Estimates from a network trained on simulations for known or invented materials (not first-principles results).

ML-r2SCAN meta-GGA predicts that Fe2GaTi (space group #123) has an unscreened plasma frequency of 3.65 eV.
an ML model of the study of a defect (r²SCAN, against HSE06's band edges) gives an Ag interstitial defect (Ag_{i}) in antifluorite CMg2 (remark: further charges may be stable) an E_form (mid-gap Fermi level, growth conditions favoring the defect) of 4.40 eV.
ML-r²SCAN with HSE06 band edges predicts that an IrSn/AlGaN2 (10-10) Schottky contact (remark: this method failed a lab check) has an n-type barrier height of 2.21 eV.
an ML model of a dielectric-dependent hybrid with spin–orbit coupling gives Ba0.5Sr0.5HfO3/Sr0.5Pb0.5SnO3, (001) orientation, at the in-plane lattice constant of KTa0.5Sb0.5O3 (remark: this method failed a lab check) a VBO (first layer − the second layer) of -0.82 eV.
ML-r2SCAN meta-GGA predicts that InGeO3 (space group P-31m) (at 300 K) has an isotope-pure lattice thermal conductivity (LTC) of 20.4 W m⁻¹ K⁻¹.
ML-r²SCAN+rVV10 predicts that FH4La2 (space group #166) has an E_form of -1.41 eV atom⁻¹.
ML-HSE06 hybrid DFT gives Ag2Ba2BiCoCuO8 (space group #99) an estimated energy gap of 0.00 eV.
ML-r2SCAN meta-GGA gives GaSr on a-HfO2, with 4.5 interfacial O atoms per nm² (remark: a learned potential made the glass; this method failed a lab check) an EWF of 3.42 eV.